Machine-learning estimates, not calculations

Task: estimate the ML-predicted r2SCAN+rVV10 result for cubic ErMg (100) on top of trigonal Ti₂O (011̄1).
Answer: work of separation W_sep 2.36 J/m2

Q: What does ML-predicted r2SCAN+rVV10 give for tetragonal AlGaAs₂ (100) [zincblende (110)] on top of tetragonal AgAlTe₂ (101)?
A: The work of separation W_sep is 0.71 J/m2.

Q: What does ML-predicted r2SCAN+rVV10 give for Fm-3m ScS(100) on Cmc21 Rb2Se3(010) (remark: this method failed a lab check: work of separation)?
A: The work of separation W_sep is 0.52 J/m2.

Task: estimate the ML-predicted r2SCAN+rVV10 result for C2/m CoGe(100) on R-3 CaPtF6(01-12) (remark: this method failed a lab check: work of separation).
Answer: work of separation W_sep 0.79 J/m2

Task: estimate the ML-predicted r2SCAN+rVV10 result for cubic HoMg (100) on top of cubic YH₂ (111).
Answer: work of separation W_sep 1.52 J/m2

Task: estimate the ML-predicted r2SCAN+rVV10 result for cubic ScSb (100) on top of tetragonal PbTiO₃ (210) (remark: this method failed a lab check: work of separation).
Answer: work of separation W_sep 1.56 J/m2

Q: What does ML-predicted r2SCAN+rVV10 give for tetragonal Pa (110) on top of cubic PtAl (110)?
A: The work of separation W_sep is 4.27 J/m2.

Q: What does ML-predicted r2SCAN+rVV10 give for cubic Ti₃AlC (100) on top of tetragonal BaHfN₂ (001) (remark: this method failed a lab check: work of separation)?
A: The work of separation W_sep is 1.8 J/m2.

Task: estimate the ML-predicted r2SCAN+rVV10 result for NiAl (110) in contact with Si-terminated Mo₅Si₃ (110) (remark: this method has passed no lab check, and failed one on pairs that react).
Answer: work of separation W_sep 2.85 J/m2

Q: What does ML-predicted r2SCAN+rVV10 give for cubic LiTl (110) on top of cubic GaAs (100) (remark: this method failed a lab check: work of separation)?
A: The work of separation W_sep is 1.04 J/m2.

Task: estimate the ML-predicted r2SCAN+rVV10 result for Fm-3m Rb2PtCl6(111) on P-3m1 Nd2O3(0001).
Answer: work of separation W_sep 0.87 J/m2

Task: estimate the ML-predicted r2SCAN+rVV10 result for Na (110) in contact with TiAl-terminated Ti₃AlN (001) (remark: this method has passed no lab check, and failed one on pairs that react).
Answer: work of separation W_sep 1.04 J/m2